Al3Mn2Rh5Se16Zn2 (space group P2/m) / ML-hybrid DFT (HSE06) / predicted least direct gap: 1.2 eV
barium uranium sulfide BaUS4 (space group C2/m) / ML-hybrid DFT (HSE06) / predicted least direct gap: 1.8 eV
BeCa2Ge4O19Sc4Sr2 (space group C2/m) / ML-r2SCAN+rVV10 / predicted least direct gap: 4.5 eV
K2STe2Tl2 (space group C2/m) / ML-hybrid DFT (HSE06) / predicted least direct gap: 0.9 eV
C6H14N8O4Se2 (space group C2/c) / ML-r2SCAN+rVV10 / predicted least direct gap: 3.1 eV
potassium uranium lanthanum sulfide K2ULa2S6 (space group C2/m) / ML-hybrid DFT (HSE06) / predicted least direct gap: 2.8 eV
BrF3I4Ru2 (space group R3) / ML-r2SCAN+rVV10 / predicted least direct gap: 0.6 eV
K3MoN3 (space group C2/m) / ML-SCAN / predicted least direct gap: 2.0 eV
C14H12Br4Sn (space group C2/c) / ML-hybrid DFT (HSE06) / predicted least direct gap: 3.2 eV
calcium pyroantimonate (space group Fd-3m) / ML-HSEsol / predicted least direct gap: 2.3 eV
sodium platinum oxide NaPtO2 (space group P2/m) / ML-r2SCANh / predicted least direct gap: 2.2 eV
KBa2Al2Cr2F19 (space group P1) / ML-hybrid DFT (HSE06) / predicted least direct gap: 2.9 eV